These calculated values have been blurred a little, so none is exact.

In the approximate DFT (r2SCAN) description of Br migration by the interstitial mechanism in YOF (R-3m, rhombohedral, charge -1) (remark: In r2SCAN a form with the displaced host atom further from the guest, or the host further rearranged, lies up to 0.3 eV below the lowest compact form), the activation barrier for 3D migration (upper bound) is about 2.33 eV.
For Asᵢ diffusion in La₂O₃ (lanthanum sesquioxide) (P3̄m1, hexagonal, +3 charge state) (remark: The lowest form's or the saddle's largest moves, in the smaller cell and then in HSE06, add up to over 0.8 Å, so HSE06's value is less sure), the activation barrier for 3D migration (upper bound) expected from approximate DFT (r2SCAN) is about 3.16 eV.
In this work, the upper bound on the migration barrier in the (1 0 0) plane for Nᵢ diffusion in YF₃ (yttrium(III) fluoride) (Pnma, orthorhombic, -3 charge state) (remark: r2SCAN's barrier changed by +0.31 eV from the smaller supercell to the larger, so it may not be converged in the cell's size) at the approximate DFT (r2SCAN) level is 1.86 eV.
As for Laᵢ diffusion in HfSiO₄ (hafnium(IV) silicate) (I4₁/amd, zircon-type, +3 charge state), the activation barrier for 3D migration (upper bound) with approximate DFT (r2SCAN) comes out at about 2.35 eV.
Approximate DFT (r2SCAN) activation barrier for 3D migration (upper bound) for Ca migration by the interstitial mechanism in GeO2 (P3121, α-quartz, charge +2): about 1.5 eV.
The approximate DFT (r2SCAN) value of the upper bound on the migration barrier in the (1 0 0) plane for Zrᵢ diffusion in Si₂N₂O (disilicon dinitride oxide) (Cmc2₁, orthorhombic, +2 charge state, unpaired electrons: 2) is 4.12 eV.
According to approximate DFT (r2SCAN), the upper bound on the migration barrier in the (0 1 0) plane for Geᵢ diffusion in HfZrO₄ (hafnium zirconate) (Pc, ordered ferroelectric, neutral) equals 1.59 eV.
If you need the activation barrier for 3D migration (upper bound) for Agᵢ diffusion in SnO (tin(II) oxide) (P4/nmm, tetragonal, +1 charge state), approximate DFT (r2SCAN) gives 2.05 eV.
If you need the activation barrier for 3D migration (upper bound) for Ga migration by the interstitial mechanism in SiC (P63mc, 4H, charge +3), approximate DFT (r2SCAN) gives 2.45 eV.
The approximate DFT (r2SCAN) activation barrier for 3D migration (upper bound) for In migration by the interstitial mechanism in La2O3 (P-3m1, hexagonal, charge +1) is about 1.9 eV.
For Zrᵢ diffusion in SiO₂ (silicon(IV) oxide) (P3₂21, α-quartz, +2 charge state, unpaired electrons: 2), the activation barrier for 3D migration (upper bound) at the approximate DFT (r2SCAN) level of theory is about 1.58 eV.
Checked the approximate DFT (r2SCAN) activation barrier for 3D migration (upper bound) for Wᵢ diffusion in InGaZnO₄ (indium gallium zinc oxide) (P2/m, ordered crystalline, +4 charge state) (remark: In r2SCAN a form with the displaced host atom further from the guest, or the host further rearranged, lies up to 0.8 eV below the lowest compact form) and got about 2.68 eV.
Method: approximate DFT (r2SCAN); property: activation barrier for 3D migration (upper bound); structure: Pᵢ diffusion in Al₂O₃ (aluminum(III) oxide) (C2/m, θ-phase, +5 charge state) (remark: r2SCAN's barrier changed by +0.41 eV from the smaller supercell to the larger, so it may not be converged in the cell's size; In r2SCAN a form with the displaced host atom further from the guest, or the host further rearranged, lies up to 0.6 eV below the lowest compact form); value: about 3.8 eV.
In the approximate DFT (r2SCAN) description of Agᵢ diffusion in InGaZnO₄ (indium gallium zinc oxide) (P2/m, ordered crystalline, +1 charge state), the upper bound on the migration barrier in the (0 0 1) plane is about 0.74 eV.
Our approximate DFT (r2SCAN) estimate of the upper bound on the migration barrier in the (1 0 0) plane for diffusion of the Sc_Zr-V_Zr complex in ZrO₂ (zirconium(IV) oxide) (P2₁/c, monoclinic, -5 charge state) (remark: The guest and the vacancy have formal charges of one sign, so they may repel, and be kept together only by the definition) is 2.4 eV.
The entry for Alᵢ diffusion in GaN (gallium mononitride) (+1 charge state) records the approximate DFT (r2SCAN) activation barrier for 3D migration (upper bound) as about 1.5 eV.
